Machine-learning estimates, not calculations

monoclinic HfO2, complex of substitutional Ba on the Hf sublattice and a Mo atom occupying a Hf site
functional: surrogate HSE06
pair binding energy (Ba_Hf(-2) + Mo_Hf(-1) → Ba_Hf–Mo_Hf(-3)): -0.31 eV

4H-SiC, silicon replacing a carbon atom next to a copper interstitial
functional: surrogate HSE06
pair binding energy (Si_C(0) + Cu_i(-1) → Si_C–Cu_i(-1)): 0.47 eV

alpha-Al2O3, C_i-N_i pair
functional: surrogate HSE06
binding energy (attraction positive) for C_i(+2) + N_i(+1) → C_i–N_i(+3): 2.19 eV